Estimates, from a fitted model

# ML-estimated shear modulus G [gigapascals]; ML-estimated volume modulus [GPa]; ML-estimated coefficient of linear thermal expansion [10⁻⁶/K]
Br1 Mo2 = 30.0 69 14.9
F5 Ga1 Sr1 [P2₁2₁2₁, #19] = 27.2 49.8 17.1
K2Mg6Si3Ge2Se17 = 15.4 28.5 13.4
Br2 Rh1 = 11.3 22.7 21.6
Mn1 Pd4 Zn3 [R3̄m, #166] = 49.2 141 16.0
Eu0.9Pb0.1O = 51 101 14.9
Cu3 O7 Sm1 Sr2 = 67 117 14.6
Mn4O = 70 121 15.9
Br2 Cu2 O3 W1 [Pccn, #56] = 14.9 30.1 12.7
ScTaCo2Sb2 = 81 140 8.8
Ir1 Mn1 P1 [Pnma, #62] = 85 187 11.1
Nd₁.₇Y₀.₃SrAl₂O₇ [I4/mmm, #139] = 105 167 9.4
Al6 Fe1 Pt1 = 68 126 12.3
Nb₀.₁Ti₀.₉B₁.₉₇ = 250 250 7.1
Fe2 Nb1 S8 Ta1 = 31.6 56 12.1
Al₀.₈Co₆.₃₂W₀.₇₉₂Mo₀.₀₈₈ = 100 209 11.0
Co2 Nd2 O7 Sr1 = 79 144 11.0
La2 Y1 = 16.2 31.5 8.1
Er0.2Pr0.8 = 17.0 32.8 11.6
Pd5 Si3 = 52 172 14.4
Eu2 S3 = 33.7 81 13.8
Br5Si3 [I4/mcm] = 6.5 10.9 28.6
SmNi2B2C = 77 184 9.1
Hf1 N2 Rb1 = 41.4 84 11.5
F₀.₂I₀.₈Br = 5.1 9.4 43.2
In1 K2 Li1 P2 = 20.3 30.4 22.3
Cr2 Nb1 O8 Sb1 = 109 186 5.0
Ce1 Mg2 = 19.3 37.7 15.8
C2 Ge1 Hf3 = 125 201 7.4
Sm1 Ti2 = 24.3 67 9.2
Ge1 S4 Si3 = 18.3 27.4 10.5
Mn2SeO4 [Pnma] = 32.4 81 13.1